Estimates, from a fitted model

For each compound: ML-estimated heat of formation [eV/atom]; ML-estimated mean atomic volume [Å^3]
PuH₂I₆: -0.79 34.6
CeNd3Pa3O14: -3.92 13.99
NpIn: -0.30 25.6
USn₂: -0.33 25.9
NpTe₂: -1.10 29.0
NpSb₃: -0.52 26.3
Np₃Al: -0.20 22.2
U₄Sb₃: -0.62 26.9
SmThSb₃: -1.05 28.7
ThPt₂: -1.21 20.3
orthorhombic LuAmCo₂ (Pmma, #51): -0.23 19.03
Ac₂ClH₂P: -1.50 21.5
ThN₂: -1.49 13.70
U2Ag2O7: -2.43 14.61
U₂V₃In₃Pb₆O₂₄: -2.17 15.31
Mg₄U: 0.03 24.7
AmF3: -4.10 13.19
PoS₂: -0.05 25.9
NpIn₈Co₄: -0.14 19.04
ThTi: -0.06 25.3
Sr₃CaU₃PdO₁₅: -3.14 14.35
UBiSe: -1.03 26.8
cubic PuTl₃ (Pm3̄m, #221): -0.30 25.7